Machine-learning estimates, not calculations

4H-silicon carbide (space group P6_3mc, hexagonal), S_{C}–F_{C} complex | surrogate HSE06 hybrid DFT | pairing energy (F_{C}[-] + S_{C}[0] ⇌ (F_{C}–S_{C})[-], > 0 is attractive): 1.66 eV
zinc selenide, Li_{i}–C_{Zn} complex | ML-predicted HSE06 hybrid DFT | pairing energy (neutral pair from neutral constituents, > 0 is attractive): 1.2 eV
zinc-blende ZnS (space group F-43m), Al on Zn's site next to Si on Zn's site | ML-estimated HSE06 hybrid DFT | pairing energy (Al_{Zn}[+] + Si_{Zn}[2+] ⇌ (Al_{Zn}–Si_{Zn})[3+], > 0 is attractive): -0.8 eV
monoclinic HfO2 (space group P21/c), N on O's site next to interstitial Cr | ML-predicted HSE06 hybrid DFT | pairing energy (N_{O}[0] + Cr_{i}[3+] ⇌ (N_{O}–Cr_{i})[3+], > 0 is attractive): 1.6 eV
gallium nitride, Li_{i}–Sb_{Ga} complex | ML-predicted HSE06 hybrid DFT | pairing energy (Sb_{Ga}[2+] + Li_{i}[+] + 2 e⁻ ⇌ (Sb_{Ga}–Li_{i})[+], > 0 is attractive): -0.21 eV
alpha-aluminum oxide (space group R-3c, rhombohedral), V_{O}–Fe_{Al} complex | estimated HSE06 hybrid DFT | pairing energy (Fe_{Al}[-] + V_{O}[0] ⇌ (Fe_{Al}–V_{O})[-], > 0 is attractive): 1.17 eV
germanium, vanadium interstitial paired with substitutional Ga | ML-predicted HSE06 hybrid DFT | pairing energy (Ga_{Ge}[-] + vanadium_{i}[2+] ⇌ (Ga_{Ge}–vanadium_{i})[+], > 0 is attractive): 0.8 eV
aluminum arsenide, F_{i}–Li_{Al} complex | estimated HSE06 hybrid DFT | pairing energy (Li_{Al}[0] + F_{i}[+] ⇌ (Li_{Al}–F_{i})[+], > 0 is attractive): 1.04 eV